{"compound": "Cu2Na2O5", "space_group": "Pbam, orthorhombic", "system": "neutral vacant O site, O-rich regime", "method": "ML-DFT (r2SCAN)", "formation energy [eV]": 0.04}
{"compound": "CaYbGe4PdN", "space_group": "Immm, orthorhombic", "system": "neutral vacant Yb site, Yb-rich regime", "method": "ML-DFT (r2SCAN)", "formation energy [eV]": 3.41}